Surrogate-model predictions

{"formula": "P63/mmc Ti3AlC2(0001) on F-43m SiC(111)B", "xc": "estimated r2SCAN+rVV10", "remark": "this method failed a lab check: work of separation", "work of separation W_sep [J/m^2]": 6.25}
{"formula": "nickel(II) sulfide (101̄1) on top of PdGa (100)", "xc": "estimated r2SCAN+rVV10", "work of separation W_sep [J/m^2]": 1.74}
{"formula": "ditellurium pentoxide (001) on top of SmSI (0001)", "xc": "estimated r2SCAN+rVV10", "work of separation W_sep [J/m^2]": 0.14}
{"formula": "Fm-3m BaO(100) on R-3m Bi2GeTe4(0001)", "xc": "estimated r2SCAN+rVV10", "work of separation W_sep [J/m^2]": 0.35}
{"formula": "Pm-3m LaPd3(100) on R-3c LaAlO3(01-12)", "xc": "estimated r2SCAN+rVV10", "remark": "this method failed a lab check: work of separation", "work of separation W_sep [J/m^2]": 1.24}
{"formula": "Fm-3m Ir(111) on Pnma Nb2C(201)", "xc": "estimated r2SCAN+rVV10", "work of separation W_sep [J/m^2]": 4.91}
{"formula": "tetrairon nitride (110) on top of antimony telluride (0001)", "xc": "estimated r2SCAN+rVV10", "remark": "this method failed a lab check: work of separation", "work of separation W_sep [J/m^2]": 1.78}
{"formula": "P63/mcm Zr5Ge3(10-10) on I-42m Cu2CdGeSe4(001)", "xc": "estimated r2SCAN+rVV10", "remark": "this method failed a lab check: work of separation", "work of separation W_sep [J/m^2]": 2.51}
{"formula": "Pt₃Sn (111)/Si-terminated lanthanum oxyorthosilicate (010)", "xc": "estimated r2SCAN+rVV10", "remark": "this method failed a lab check: a work of adhesion's change between two substrates", "work of separation W_sep [J/m^2]": 0.9}
{"formula": "LaMg (111) on top of aluminum fluoride (0001)", "xc": "estimated r2SCAN+rVV10", "remark": "this method failed a lab check: work of separation", "work of separation W_sep [J/m^2]": 1.63}
{"formula": "Nb(110) on CaZrO3(001) (orthorhombic perovskite structure)", "xc": "estimated r2SCAN+rVV10", "remark": "this method failed a lab check: a work of adhesion's change between two substrates", "work of separation W_sep [J/m^2]": 1.96}
{"formula": "strontium carbonate (001) on top of bismuth niobate (010)", "xc": "estimated r2SCAN+rVV10", "work of separation W_sep [J/m^2]": 1.33}
{"formula": "tantalum monoboride (010) on top of dimolybdenum carbide (010)", "xc": "estimated r2SCAN+rVV10", "work of separation W_sep [J/m^2]": 5.33}
{"formula": "palladium (111) on top of SrCaSi (001)", "xc": "estimated r2SCAN+rVV10", "remark": "this method failed a lab check: work of separation", "work of separation W_sep [J/m^2]": 3.03}
{"formula": "I-42d ZnCN2(110) on P-3m1 MgO2H2(0001)", "xc": "estimated r2SCAN+rVV10", "work of separation W_sep [J/m^2]": 0.42}
{"formula": "hexagonal copper aluminum oxide (101̄0) on top of Sr₃Sn₂O₇ (100)", "xc": "estimated r2SCAN+rVV10", "work of separation W_sep [J/m^2]": 0.56}